# Predictions of a model fitted to DFT for real and hypothetical materials

ML-hybrid DFT (HSE06) predicts that Cl_O in barium yttrium oxide (Pnma, orthorhombic) (remark: further charges may be stable) has a transition level above valence band (+1/0) of 4.8 eV.
ML-r²SCAN+rVV10 with HSE06 band edges gives rhombohedral KLaTe2(10-14) grown on cubic CuCl(110) a valence offset (film less substrate) of 0.3 eV.
ML-r²SCAN+rVV10 predicts that NaInAs (C2/m) has a mean lattice thermal conductivity with one isotope of each element at 300 K by the Boltzmann equation in r2SCAN of 2.7 W/(m K).
ML-r²SCAN+rVV10 predicts that the germanium–selenium anti-site defect pair in germanium selenide (R3m, rhombohedral) (charge: 0) has an energy to exchange two nearby atoms of 1.7 eV.
ML-r²SCAN with hybrid band edges predicts that a-CaO on top of SiGe3 (remark: a learned potential made the glass; this method failed a lab check) has an electron barrier of 1.7 eV.
ML-r²SCAN+rVV10 with HSE06 band edges predicts that the cubic Al(110)/orthorhombic Sr2GeSe4(100) contact, coincidence cell 2 (remark: this method failed a lab check) has an electron barrier of 0.5 eV.
ML-r²SCAN+rVV10 predicts that cubic TmAu(110) grown on cubic Pd3Sn(100) (remark: this method failed a lab check) has a work of separation of 3.5 J/m².
ML-DFT (r2SCAN) predicts that Rb4Cr2Ge2O5F13 (P3m1, trigonal) has a hole mass of 29 m_e.